Surrogate-model predictions

ML-predicted r2SCAN+rVV10 run on I4/mmm MoSi2(110) on Pnnm PtO2(010) (remark: this method failed a lab check: work of separation) finished: work of separation (WoS) = 3.33 J/m2